Surrogate-model predictions.

Calculations on amorphous As21Ge22Si19Ga31Te7 with ML-DFT-HSE06 (remark: a learned potential made the glass) yield a predicted energy gap excluding band tails of 1.79 eV.
Calculations on amorphous Ge25Ga13As18Se44 with ML-DFT-HSE06 (remark: a learned potential made the glass) yield a predicted energy gap excluding band tails of 1.93 eV.
Calculations on amorphous 98SiO2-2SrO (mol%) with ML-DFT-r2SCAN (remark: a learned potential made the glass) yield a predicted bandgap with tail states of 4.98 eV.
Calculations on amorphous Si21Ga17S47Te15 with ML-r²SCAN+D3 (remark: a learned potential made the glass) yield a predicted energy gap excluding band tails of 1.93 eV.
Calculations on amorphous 56.2SiO2-35.7MgO-8.1Y2O3 (mol%) with ML-DFT-HSE06 (remark: a learned potential made the glass) yield a predicted bandgap with tail states of 5.58 eV.
Calculations on amorphous Al54Si38Ti8 oxynitride with 9% N with ML-DFT-r2SCAN (remark: a learned potential made the glass) yield a predicted bandgap with tail states of 2.66 eV.
Calculations on amorphous silicon tantalum oxynitride (Ta/(Si+Ta) = 0.37, N/(N+O) = 0.32) with ML-DFT-r2SCAN (remark: a learned potential made the glass) yield a predicted bandgap with tail states of 2.43 eV.
With ML-r²SCAN+D3, we obtain for amorphous Si15Ge23S62 (remark: a learned potential made the glass) a predicted energy gap excluding band tails of 2.39 eV.
With ML-DFT-r2SCAN, we obtain for amorphous Si91Sc9 oxynitride with 18% N (remark: a learned potential made the glass) a predicted bandgap with tail states of 3.54 eV.
With ML-DFT-HSE06, we obtain for amorphous As34Ga15Te46Se5 (remark: a learned potential made the glass) a predicted energy gap excluding band tails of 1.46 eV.
With ML-r²SCAN+D3, we obtain for amorphous Se32Te68 (remark: a learned potential made the glass) a predicted energy gap excluding band tails of 0.90 eV.
With ML-DFT-HSE06, we obtain for amorphous Si93Ti7 oxynitride with 17% N (remark: a learned potential made the glass) a predicted bandgap with tail states of 3.60 eV.
Calculations on amorphous Sb17Ge13Se50S20 with ML-DFT-HSE06 (remark: a learned potential made the glass) yield a predicted energy gap excluding band tails of 2.19 eV.
With ML-DFT-r2SCAN, we obtain for amorphous 38.8Y2O3-23.3Al2O3-27.6SiO2-10.3Ta2O5 (mol%) (remark: a learned potential made the glass) a predicted bandgap with tail states of 4.24 eV.
With ML-DFT-HSE06, we obtain for amorphous Sb9Ga10Se28Te53 (remark: a learned potential made the glass) a predicted energy gap excluding band tails of 1.28 eV.
Calculations on amorphous Si0.67La0.31Ta0.02O1.026N0.553 with ML-DFT-r2SCAN (remark: a learned potential made the glass) yield a predicted bandgap with tail states of 3.22 eV.
With ML-r²SCAN+D3, we obtain for amorphous As49Te40Se11 (remark: a learned potential made the glass) a predicted energy gap excluding band tails of 1.12 eV.
Calculations on amorphous Ge18Ga12Te70 with ML-r²SCAN+D3 (remark: a learned potential made the glass) yield a predicted energy gap excluding band tails of 0.95 eV.
Calculations on amorphous Si12Ga8Se45Te35 with ML-r²SCAN+D3 (remark: a learned potential made the glass) yield a predicted energy gap excluding band tails of 1.24 eV.
Calculations on amorphous 38.3Al2O3-28.3Sc2O3-33.3SiO2 (mol%) with ML-DFT-HSE06 (remark: a learned potential made the glass) yield a predicted bandgap with tail states of 5.46 eV.
Calculations on amorphous 35.6SrO-14.9Al2O3-29.9SiO2-19.5TiO2 (mol%) with ML-DFT-r2SCAN (remark: a learned potential made the glass) yield a predicted bandgap with tail states of 3.64 eV.
With ML-DFT-HSE06, we obtain for amorphous Sb19Ga10Ge9Te62 (remark: a learned potential made the glass) a predicted energy gap excluding band tails of 1.30 eV.
Calculations on amorphous Ge33Te48S19 with ML-DFT-HSE06 (remark: a learned potential made the glass) yield a predicted energy gap excluding band tails of 1.47 eV.
Calculations on amorphous 88.3SiO2-11.7Y2O3 (mol%) with ML-DFT-r2SCAN (remark: a learned potential made the glass) yield a predicted bandgap with tail states of 4.81 eV.
Calculations on amorphous Sr58Si30La12 oxynitride with 28% N with ML-DFT-r2SCAN (remark: a learned potential made the glass) yield a predicted bandgap with tail states of 2.35 eV.
With ML-DFT-HSE06, we obtain for amorphous Sn13Ti6Se44S37 (remark: a learned potential made the glass) a predicted energy gap excluding band tails of 2.00 eV.
With ML-r²SCAN+D3, we obtain for amorphous As26S67Se7 (remark: a learned potential made the glass) a predicted energy gap excluding band tails of 2.05 eV.
With ML-DFT-HSE06, we obtain for amorphous As20Sb16Si7Se57 (remark: a learned potential made the glass) a predicted energy gap excluding band tails of 2.20 eV.
Calculations on amorphous Mg65Si35 oxynitride with 38% N with ML-DFT-HSE06 (remark: a learned potential made the glass) yield a predicted bandgap with tail states of 3.71 eV.
With ML-DFT-r2SCAN, we obtain for amorphous Y0.73Si0.27O1.109N0.35 (remark: a learned potential made the glass) a predicted bandgap with tail states of 3.25 eV.
With ML-DFT-HSE06, we obtain for amorphous 91GeO2-9SrO (mol%) (remark: a learned potential made the glass) a predicted bandgap with tail states of 4.54 eV.
With ML-DFT-r2SCAN, we obtain for amorphous Si0.66Y0.34O1.331N0.333 (remark: a learned potential made the glass) a predicted bandgap with tail states of 3.81 eV.